{"compound": "Er3BiSe3S3", "space_group": "P21/m, no. 11", "method": "ML-r²SCAN", "total (electronic + ionic) dielectric constant": 28.4}
{"compound": "KTlSnSe5", "space_group": "I4/mcm, no. 140", "method": "ML-r²SCAN", "total (electronic + ionic) dielectric constant": 17.9}
{"compound": "VMoTe2Cl2", "space_group": "P3m1, no. 156", "method": "ML-r²SCAN and r²SCAN+rVV10", "total (electronic + ionic) dielectric constant": 11.2}
{"compound": "Y2PtZrO6", "space_group": "P21/c, no. 14", "method": "ML-r²SCAN and HSE06", "total (electronic + ionic) dielectric constant": 21.3}
{"compound": "LaGa3O6", "space_group": "P21/c, no. 14", "method": "ML-r²SCAN", "total (electronic + ionic) dielectric constant": 18.0}
{"compound": "La2(CN2)NCl", "space_group": "Cmmm", "method": "ML-r²SCAN", "total (electronic + ionic) dielectric constant": 15.9}
{"compound": "Ge3SeS5", "space_group": "P31m, no. 157", "method": "ML-r²SCAN and r²SCAN+rVV10", "total (electronic + ionic) dielectric constant": 14.9}
{"compound": "Cd8Ga8P8OS7", "space_group": "P1, no. 1", "method": "ML-HSE06", "total (electronic + ionic) dielectric constant": 10.5}
{"compound": "BeZrN2", "space_group": "P3m1, no. 156", "method": "ML-r²SCANh", "total (electronic + ionic) dielectric constant": 30.4}
{"compound": "Na8Co3Si4NiO16", "space_group": "R3m, no. 160", "method": "ML-r²SCAN+U, with HSE06's ε∞", "total (electronic + ionic) dielectric constant": 7.3}
{"compound": "Fr9Ni6Mo2F27", "space_group": "I-42d, no. 122", "method": "ML-r²SCAN+U+rVV10 and HSE06", "total (electronic + ionic) dielectric constant": 7.1}
{"compound": "Zn2HfO4", "space_group": "C2/m, no. 12", "method": "ML-r²SCAN", "total (electronic + ionic) dielectric constant": 15.5}
{"compound": "NiO(PO4)", "space_group": "P4/nmm", "method": "ML-HSE06", "total (electronic + ionic) dielectric constant": 7.5}
{"compound": "LiCuP2N4", "space_group": "P21, no. 4", "method": "ML-B3LYP", "total (electronic + ionic) dielectric constant": 9.0}
{"compound": "CuCa(OH)3Cl", "space_group": "P21/m", "method": "ML-r²SCAN+rVV10 and HSE06", "total (electronic + ionic) dielectric constant": 7.8}
{"compound": "ZnIn2SnP4", "space_group": "I-4, no. 82", "method": "ML-r²SCANh", "total (electronic + ionic) dielectric constant": 12.0}
{"compound": "Cu2MgSiTeSe3", "space_group": "Cm, no. 8", "method": "ML-r²SCAN", "total (electronic + ionic) dielectric constant": 9.7}
{"compound": "Hg4CdP2I4", "space_group": "P21, no. 4", "method": "ML-r²SCAN+rVV10", "total (electronic + ionic) dielectric constant": 13.8}
{"compound": "AsTeO4Br", "space_group": "P4/n, no. 85", "method": "ML-r²SCAN+rVV10 and HSE06", "total (electronic + ionic) dielectric constant": 15.1}
{"compound": "Be2Sn3O8", "space_group": "C2/m", "method": "ML-r²SCAN", "total (electronic + ionic) dielectric constant": 9.4}
{"compound": "Ho2YTa2SbO12", "space_group": "C2/c, no. 15", "method": "ML-HSEsol", "total (electronic + ionic) dielectric constant": 19.7}
{"compound": "CdBeTe2", "space_group": "Pmc21, no. 26", "method": "ML-r²SCAN and r²SCAN+rVV10", "total (electronic + ionic) dielectric constant": 9.6}
{"compound": "Ca7Dy3Al14CrSi7S48", "space_group": "C2/m, no. 12", "method": "ML-r²SCAN and r²SCAN+rVV10", "total (electronic + ionic) dielectric constant": 10.5}
{"compound": "K2CaCdRe2Mo2O16", "space_group": "R3, no. 146", "method": "ML-r²SCAN", "total (electronic + ionic) dielectric constant": 7.6}
{"compound": "K2Na3FeO4", "space_group": "Cccm, no. 66", "method": "ML-r²SCAN+U and HSE06", "total (electronic + ionic) dielectric constant": 9.6}
{"compound": "GeTcO4", "space_group": "P2/c, no. 13", "method": "ML-r²SCAN and HSE06", "total (electronic + ionic) dielectric constant": 15.3}
{"compound": "Y2Ga2Te3Se3", "space_group": "C2221, no. 20", "method": "ML-r²SCAN and r²SCAN+rVV10", "total (electronic + ionic) dielectric constant": 14.0}
{"compound": "BeSi5As2", "space_group": "P-4m2, no. 115", "method": "ML-r²SCANh", "total (electronic + ionic) dielectric constant": 11.0}
{"compound": "Ba2FeUO6", "space_group": "I4/mcm", "method": "ML-r²SCAN+U and HSE06", "total (electronic + ionic) dielectric constant": 22.7}
{"compound": "MgZnSn2As4", "space_group": "I-4", "method": "ML-r²SCAN and r²SCAN+rVV10", "total (electronic + ionic) dielectric constant": 13.9}
{"compound": "Ba2Ti3O8", "space_group": "Cmmm", "method": "ML-r²SCAN", "total (electronic + ionic) dielectric constant": 173}
{"compound": "YNbO4", "space_group": "Pnc2, no. 30", "method": "ML-r²SCAN", "total (electronic + ionic) dielectric constant": 20.8}